Values estimated by a neural network.

| compound | space group | case | method | remark | result |
|---|---|---|---|---|---|
| monolayer ZrSe2 on Cu(100) | - | - | ML-r2SCAN+rVV10 with HSE06 band edges | this method failed a lab check | electron injection barrier 0.25 eV |
| GaHfMgPt | P4mm, #99 | - | ML-r2SCAN | - | free-carrier plasma frequency 5.12 eV |
| K3Sb | Fm-3m | Sn on Sb's site | ML-r2SCAN+rVV10 with HSE06 band edges | further charges may be stable | (0/−1) CTL above the VBM 1.18 eV |
| Pmc21 InGaN2(110) [wurtzite (10-10)] on Pm-3m SrMnO3(100) | - | - | ML-r2SCAN+rVV10 with HSE06 band edges | - | valence band lineup (InGaN$_{2}$ measured from SrMnO$_{3}$) 0.55 eV |
| junction between In$_{0.9375}$Ga$_{0.0625}$As and In$_{0.3125}$Al$_{0.6875}$Sb, coherently strained to (001)-oriented In$_{0.5}$Al$_{0.5}$As | - | - | ML-HSE06 with spin–orbit coupling | this method failed a lab check | conduction band lineup (In$_{0.3125}$Al$_{0.6875}$Sb measured from In$_{0.9375}$Ga$_{0.0625}$As) 1.01 eV |
| In–Ge–Ti–Sn–O glass (16.2 at.% In, 13.3 at.% Ge, 4 at.% Ti, 2.5 at.% Sn and 64 at.% O) | - | - | ML-r2SCAN+rVV10 | a learned potential made the glass | formation energy E$_{f}$ -1.94 eV/atom |
| cobalt(0001)/monolayer antimony telluride | - | - | ML-r2SCAN+rVV10 | - | unrelaxed W$_{sep}$ 1.46 J/m^2 |
| amorphous Se72La28 oxynitride with 12% N | - | - | an ML model of a learned potential | - | ρ 4.41 g/cc |
| crystalline MoAlN$_{2}$/a-HfSiO$_{4}$, with 4.5 O/nm² at the interface | - | - | ML-r2SCAN | a learned potential made the glass | rigid work of separation 3.00 J/m^2 |
| Pnna BiTaO4(010) on Pm-3m BaSnO3(100) | - | - | ML-r2SCAN+rVV10 with HSE06 band edges | - | valence band lineup (BiTaO$_{4}$ measured from BaSnO$_{3}$) -0.23 eV |
| Sb | R-3m, #166 | dilute Zn impurity | ML-r2SCAN+rVV10 | - | E$_{sol}$ relative to the pure solute element 0.57 eV |
| Cu3Si2Ag3IrAu | P21/m | (11-1) surface | ML-RPBE | - | RPBE-calculated adsorption energy E$_{ads}$ for OH -0.22 eV |